Machine-learning estimates, not calculations

crystal; symmetry; system; functional; result
calcium difluoride; Fm-3m, cubic; P_F–Sc_Ca pair; ML-predicted HSE06; Eb for (P_F-Sc_Ca)^3+ formed from P_F^2+ + Sc_Ca^1+ (isolated defects minus complex) -0.2 eV
hexagonal gallium mononitride; -; Be_Ga–Y_Ga pair; ML-HSE06; Eb for (Be_Ga-Y_Ga)^1- formed from Be_Ga^1- + Y_Ga^0 (isolated defects minus complex) 0.2 eV
Si2N2O; Cmc21; Cl on N's site next to F on O's site; ML-HSE06; Eb for (Cl_N-F_O)^1- formed from Cl_N^0 + F_O^1- (isolated defects minus complex) 0.81 eV
h-BN; P63/mmc; Ca on B's site next to Cu on B's site; estimated HSE06; Eb for (Ca_B-Cu_B)^2- formed from Ca_B^1- + Cu_B^1- (isolated defects minus complex) 0.24 eV
monoclinic hafnium(IV) oxide; P2_1/c, monoclinic; F_O–Fe_Hf pair; ML-HSE06; Eb for (F_O-Fe_Hf)^2+ formed from F_O^1+ + Fe_Hf^1+ (isolated defects minus complex) -0.17 eV
w-aluminium nitride; -; P_N–K_i pair; ML-HSE06; Eb for (P_N-K_i)^1- formed from P_N^0 + K_i^1- (isolated defects minus complex) 0.57 eV
3C-carborundum; -; B_Si–O_i pair; ML-HSE06; Eb for (B_Si-O_i)^0 formed from B_Si^0 + O_i^0 (isolated defects minus complex) 1.52 eV
indium gallium zinc oxide; P2/m, monoclinic; Al_Zn–Zr_In pair, modeled as an ordered alloy; ML-HSE06; Eb for EF at the CBM (isolated defects minus complex) -0.21 eV
low quartz (silicon(IV) oxide); -; Ga_Si–Sn_Si pair; ML-predicted HSE06; Eb for EF at midgap (isolated defects minus complex) -0.05 eV
β-trisilicon tetranitride; P6_3/m, hexagonal; La_Si–O_i pair; ML-HSE06; Eb for (La_Si-O_i)^2- formed from La_Si^1- + O_i^1- (isolated defects minus complex) 0.33 eV
zinc blende gallium monoarsenide; F-43m, cubic; Mg_Ga–Sb_Ga pair; ML-HSE06; Eb for (Mg_Ga-Sb_Ga)^1+ formed from Mg_Ga^1- + Sb_Ga^2+ (isolated defects minus complex) 0.54 eV
wurtzite zinc monoxide; -; Ga_Zn–Ge_Zn pair; surrogate HSE06; Eb for neutral defects (isolated defects minus complex) -0.02 eV